Machine-learning estimates, not calculations

Crystal & Functional & Work of separation [J/m^2] \\
\hline
Fm-3m Au(111) on I4/mmm TiGa3(101) & ML-estimated r²SCAN+rVV10 & 2.64 \\